# Surrogate-model predictions for known or invented materials (not simulated directly)

With ML-r2SCAN with hybrid band edges, we obtain for amorphous Al0.8Si0.2O0.64N0.64 on a 4H-SiC substrate (remark: a learned potential made the glass; this method failed a lab check) a band offset CBM(Al0.8Si0.2O0.64N0.64) − CBM(4H-SiC) of 0.82 eV. Calculations on Rb4PtO4 [C2/m] with ML-r2SCAN yield a hole mass of 13.8 m_0. Calculations on Fr9Ca2Cd2Os3O16 [P2_1/c] with ML-r2SCAN yield a static dielectric constant of 14.4. Calculations on MgTa2O6 [Pbcn] with ML-r2SCAN yield a hole mass of 3.9 m_0. With ML-r2SCAN, we obtain for the (110) surface of PtAl4 [I4/m] a vacuum work function of 4.10 eV. Calculations on Ca2Ni5Ge4 [R-3] with ML-r2SCAN yield a bulk resistivity at room temperature of 53 μΩ-cm. With ML-r2SCAN+U+rVV10, we obtain for MgFe4Cu3SnF24 [Cmc21] a formation energy per atom of -2.49 eV atom⁻¹. With ML-r2SCAN with hybrid band edges, we obtain for amorphous Hf0.7As0.3O2.15 on a GaN substrate (remark: a learned potential made the glass; this method failed a lab check) a band offset CBM(Hf0.7As0.3O2.15) − CBM(GaN) of 1.89 eV. With ML-r2SCAN, we obtain for CrSi on 4H-SiC(0001) a γ_int of 2.29 J m-2. Calculations on LiTcO4 [F-43m] with ML-r2SCAN yield an average electron effective mass of 4.6 m_0. Calculations on a-SiO2-La2O3-Al2O3 (molar ratio 69.3:17:13.7) with an ML model of a learned potential yield a volumetric mass density of 3.52 g/cm3. Calculations on Cs2Hg2ZnSiO6 [C2/c] with ML-HSE06 yield an estimated VBM–CBM gap of 3.53 eV.